Output of a DFT surrogate for materials that may not exist (not calculations).

hafnium chromium silicide (Hf<sub>2</sub>CrSi<sub>2</sub>) in P4/mbm was studied in ML-r2SCAN, where its wavelength of the reflectance dip equals 540 nm.